Output of a DFT surrogate for possibly hypothetical materials (not simulated directly):

Q: What does ML-r2SCAN + SOC give for Sr3YBi3 (P213)?
A: The valence-band spin splitting Δ_v is 0.16 meV.

Task: estimate the ML-r2SCAN + SOC result for Cs2RbYAs2 (Ibam).
Answer: valence-band spin splitting Δ_v 0.00 meV